Formula	Symmetry	Method	Electron polaron binding [meV]
Ca2InSbO6	No. 146	ML-r²SCAN	114